Estimates from a network trained on simulations for known or invented materials

With ML-r2SCAN+rVV10 with HSE06 band edges, we obtain for Li on Zn's site in ZnIn2TeSe3 (space group P1) (remark: further charges may be stable) an acceptor level (0/1-) above Ev of 0.15 eV.
Calculations on Mn2GeTeSe3 (space group P2_1/m, no. 11) (at 300 K) with ML-r2SCAN+rVV10 yield a phonon thermal conductivity of the isotopically pure crystal of 1.23 W m⁻¹ K⁻¹.
With ML-r2SCAN+rVV10, we obtain for the V_S⁰ defect in SnZrS3 (space group Pnma, no. 62) (S-rich) an E_form of 2.90 eV.
Calculations on BaB4Se7 (space group Pmn21) with ML-r2SCAN yield an ion-clamped dielectric constant (r²SCAN) of 6.86.
With ML-r2SCAN+rVV10, we obtain for C14H15NO7 (space group P2_1, no. 4) an effective mass of electrons of 9.8 m_0.
Calculations on Sc3Rh2In3 (space group P-62m) with ML-r2SCAN yield an electron-phonon resistivity at 300 K of 30.8 μΩ·cm.
Calculations on SnRb4Si7As12 (space group C2/c, no. 15) (temperature: 300) with ML-r2SCAN yield a κL (avg., isotopically pure, 300 K, r2SCAN-BTE) of 0.84 W m⁻¹ K⁻¹.
With ML-r2SCAN, we obtain for Al3BC3 (space group P6_3cm, no. 185) a bulk elastic modulus of 158 GPa.